HfNa4Se4 (P4_2/nmc, no. 137), temperature: 300 by ML-r2SCAN+rVV10 => average LTC at 300 K excluding isotope scattering, from r2SCAN Boltzmann transport calculations 1.0 W/m·K
Ga2MgAg2Se5 (Cm, no. 8), interstitial H (H_i) by an ML model of the study of a defect (r2SCAN, against HSE06's band edges) (remark: further charges may be stable) => defect formation energy E_f (E_F at midgap, most favorable chemical potentials) 1.3 eV